interface of InGaP (In fraction 0.75) with Al0.5Ga0.5As0.9375P0.0625 (substrate: GaAs(110)) / ML-HSE06 + spin-orbit coupling (remark: this method failed a lab check) / hole barrier from the first layer into the second -0.04 eV
InP/AlAs on Ge(110) / ML-HSE06 + spin-orbit coupling (remark: this method failed a lab check) / hole barrier from the first layer into the second 0.31 eV
interface of In0.3125Ga0.6875As0.25P0.75 with InGaAs (In fraction 0.1875) (substrate: GaAs(001)) / ML-HSE06 + spin-orbit coupling (remark: this method failed a lab check) / hole barrier from the first layer into the second -0.38 eV
interface of In0.1875Ga0.8125As0.8125P0.1875 with GaAs (substrate: AlAs0.99Sb0.01(110)) / ML-HSE06 + spin-orbit coupling (remark: this method failed a lab check) / hole barrier from the first layer into the second -0.04 eV
interface of InGaN (In fraction 0.125) with CdZnO (Cd fraction 0.0625) (substrate: GaN(0001)) / ML-HSE06 + spin-orbit coupling (remark: this method failed a lab check) / hole barrier from the first layer into the second 0.00 eV
In0.125Al0.25Ga0.625As/Al0.75Ga0.25As0.75P0.25 on GaAs(001) / ML-HSE06 + spin-orbit coupling (remark: this method failed a lab check) / hole barrier from the first layer into the second 0.43 eV
interface of InAs with In0.125Al0.125Ga0.75As0.5Sb0.5 (substrate: GaSb(110)) / ML-HSE06 + spin-orbit coupling (remark: this method failed a lab check) / hole barrier from the first layer into the second -0.37 eV
interface of SiGe (Ge fraction 0.90625) with SiGe (Ge fraction 0.34375) (substrate: GaAs(110)) / ML-HSE06 + spin-orbit coupling (remark: this method failed a lab check) / hole barrier from the first layer into the second 0.35 eV
AlAs/In0.375Al0.375Ga0.25P on GaAs(001) / ML-HSE06 + spin-orbit coupling (remark: this method failed a lab check) / hole barrier from the first layer into the second 0.11 eV
interface of AlAs with InGaP (In fraction 0.125) (substrate: Al0.875Ga0.125As(001)) / ML-HSE06 + spin-orbit coupling (remark: this method failed a lab check) / hole barrier from the first layer into the second -0.26 eV
interface of GaAs with In0.3125Al0.6875P0.875Sb0.125 (substrate: ZnSe(001)) / ML-HSE06 + spin-orbit coupling (remark: this method failed a lab check) / hole barrier from the first layer into the second 0.40 eV
interface of Al0.75Ga0.25As0.5625Sb0.4375 with InP (substrate: GaAs(001)) / ML-HSE06 + spin-orbit coupling (remark: this method failed a lab check) / hole barrier from the first layer into the second 0.58 eV
interface of GaAsP (P fraction 0.75) with Al0.6875Ga0.3125As0.9375P0.0625 (substrate: AlAs0.8125P0.1875(001)) / ML-HSE06 + spin-orbit coupling (remark: this method failed a lab check) / hole barrier from the first layer into the second 0.18 eV
interface of InAlSb (In fraction 0.8125) with InAlSb (In fraction 0.625) (substrate: In0.5625Ga0.4375Sb(001)) / ML-HSE06 + spin-orbit coupling (remark: this method failed a lab check) / hole barrier from the first layer into the second 0.13 eV
Si0.6875Ge0.3125/Si0.9375Sn0.0625 on Si(110) / ML-HSE06 + spin-orbit coupling (remark: this method failed a lab check) / hole barrier from the first layer into the second 0.06 eV
In0.3125Al0.375Ga0.3125As0.25Sb0.75/InAs on Hg0.25Mg0.75Se(001) / ML-HSE06 + spin-orbit coupling (remark: this method failed a lab check) / hole barrier from the first layer into the second 0.46 eV
interface of InAs with Hg0.4375Mg0.5625S0.8125Se0.1875 (substrate: Hg0.3125Cd0.6875S(001)) / ML-HSE06 + spin-orbit coupling (remark: this method failed a lab check) / hole barrier from the first layer into the second 1.39 eV
interface of Hg0.375Cd0.125Mg0.5Te with Cd0.8125Mg0.1875Se0.25Te0.75 (substrate: CdTe(001)) / ML-HSE06 + spin-orbit coupling (remark: this method failed a lab check) / hole barrier from the first layer into the second 0.06 eV
interface of AlGaAs (Al fraction 0.1875) with InAlP (In fraction 0.625) (substrate: In0.6875Ga0.3125P(001)) / ML-HSE06 + spin-orbit coupling (remark: this method failed a lab check) / hole barrier from the first layer into the second 0.60 eV
In0.25Ga0.75As/In0.4375Al0.5Ga0.0625As0.6875P0.3125 on In0.375Al0.625As(001) / ML-HSE06 + spin-orbit coupling (remark: this method failed a lab check) / hole barrier from the first layer into the second 0.41 eV
interface of InAlAs (In fraction 0.1875) with GaAsSb (Sb fraction 0.4375) (substrate: GaAs(001)) / ML-HSE06 + spin-orbit coupling (remark: this method failed a lab check) / hole barrier from the first layer into the second -0.99 eV
interface of CdZnO (Cd fraction 0.125) with InAlN (In fraction 0.1875) (substrate: GaN(0001)) / ML-HSE06 + spin-orbit coupling (remark: this method failed a lab check) / hole barrier from the first layer into the second 0.46 eV
interface of InGaP (In fraction 0.5) with AlGaAs (Al fraction 0.0625) (substrate: Si0.75Ge0.25(001)) / ML-HSE06 + spin-orbit coupling (remark: this method failed a lab check) / hole barrier from the first layer into the second -0.43 eV
interface of Hg0.0625Zn0.9375S0.5Te0.5 with In0.125Al0.625Ga0.25Sb (substrate: In0.5Ga0.5As(001)) / ML-HSE06 + spin-orbit coupling (remark: this method failed a lab check) / hole barrier from the first layer into the second -1.14 eV